Rough figures, taken from calculations and perturbed at random.

In the approximate HSE06 description of the C–Zn complex (C_{N}–Zn_{Ga}) in GaN, the E_b for (C_{N}-Zn_{Ga})⁻² formed from C_{N}⁻¹ + Zn_{Ga}⁻¹ (positive = bound) is about -0.9 eV.
Entry for the F–vacancy complex (F_{O}–V_{Al}) in theta-Al₂O₃: approximate PBE0 E_b for (F_{O}-V_{Al})⁺¹ formed from F_{O}⁺¹ + V_{Al}⁰ (positive = bound) = about 0.8 eV.
This section concerns Al on Zn's site next to Sn on Ga's site in InGaZnO4 (P2/m, an ordered alloy), whose E_b for (Al_{Zn}-Sn_{Ga})⁺² formed from Al_{Zn}⁺¹ + Sn_{Ga}⁺¹ (positive = bound) in approximate r2SCAN is -0.13 eV.
Property: E_b for (Mg_{Ga}-V_{Ga})⁰ formed from Mg_{Ga}⁻¹ + V_{Ga}⁺¹ (positive = bound); system: the Mg–vacancy complex (Mg_{Ga}–V_{Ga}) in GaN (remark: the host may rearrange around Mg_Ga–v_Ga(0); Mg_Ga–v_Ga can rearrange into a lower defect); approximate HSE06 value: about 0.69 eV.
